Properties predicted by machine learning (not calculations)

Cl2 Mg6 Na4 O5 Se2 (P21/c) by ML-DFT (r2SCAN) → effective hole mass for density of states calculations 3.9 mₑ
C13H20ClF3O2 (P-1) by ML-r2SCAN+SOC → coefficient α of the SOC-induced valence-band spin splitting 0.0000 eV Å
In7 Li1 Mn2 Ti4 Zn2 (P3m1) by ML-DFT (PBEsol) → energetic preference for ferromagnetism over the lowest-lying alternative ordering -3 meV per magnetic atom
As6 Ir3 O24 Te1 (P1) by ML-r2SCAN+U shifted to the HSE06 gap → direct absorption onset at α = 10 μm⁻¹ 1.64 eV